Neural-network predictions for materials that may not exist.

ML-r²SCAN predicts that manganese dissolved at low concentration in Sn (tin) (I4_1/amd, No. 141) has an E_sol relative to the pure solute element of 0.54 eV.